Surrogate-model predictions for real and hypothetical materials (not calculations).

[ML-r2SCAN+rVV10] Sr4SiTeSe in Cc: mean electron mass = 0.5 electron masses
[ML-r2SCAN+rVV10] C22H32CuF2N4O6 in P-1: mean electron mass = 30 electron masses